Approximate values: calculated results with some random noise added.

The table lists the approximate r2SCAN+rVV10 work of separation without relaxation for MoSi2N4 monolayer in contact with Sc(0001) as about 0.96 J/m².
Approximate DFT (r2SCAN) predicts the ideal work of separation with unrelaxed surfaces for NiTi in contact with a-SiO2 (remark: a learned potential made the glass) to be 2.96 J/m².
For a system consisting of crystalline Ni3Ag on amorphous Al2O3 (remark: a learned potential made the glass), the approximate DFT (r2SCAN) ideal work of separation with unrelaxed surfaces is 1.12 J/m².
The predicted ideal work of separation with unrelaxed surfaces for crystalline MoWN2 in contact with a-HfSiO4, interfacial oxygen 2 nm⁻² (remark: a learned potential made the glass), using approximate DFT (r2SCAN), is about 1.51 J/m².
Result for Ba3Ir in contact with a-Al2O3 (remark: a learned potential made the glass), approximate DFT (r2SCAN) level, ideal work of separation with unrelaxed surfaces: about 2.40 J/m².
Property: work of separation without relaxation; system: monolayer BiOCl on WSi2(110) (remark: the sheet didn't stay whole); approximate r2SCAN+rVV10 value: 0.45 J/m².
The approximate r2SCAN+rVV10 result for the work of separation without relaxation of BiOCl monolayer in contact with Pd(100) is about 0.6 J/m².
The predicted ideal work of separation with unrelaxed surfaces for crystalline NbAlC2 in contact with a-ZrO2 (remark: a learned potential made the glass), using approximate DFT (r2SCAN), is 2.95 J/m².
Result for crystalline AgTi in contact with a-HfSiO4, interfacial oxygen 2 nm⁻² (remark: a learned potential made the glass), approximate DFT (r2SCAN) level, ideal work of separation with unrelaxed surfaces: 2.03 J/m².
Note that the approximate DFT (r2SCAN) ideal work of separation with unrelaxed surfaces for crystalline Pt in contact with a-HfO2, interfacial oxygen 7 nm⁻² (remark: a learned potential made the glass) is about 2.3 J/m².
Our approximate DFT (r2SCAN) estimate of the ideal work of separation with unrelaxed surfaces for largely disordered Ba3Lu in contact with a-ZrO2, interfacial oxygen 4.5 nm⁻² (remark: a learned potential made the glass) is about 3.64 J/m².
Checked the approximate r2SCAN+rVV10 work of separation without relaxation for monolayer PbI2 on ZrC(100) and got about 0.2 J/m².
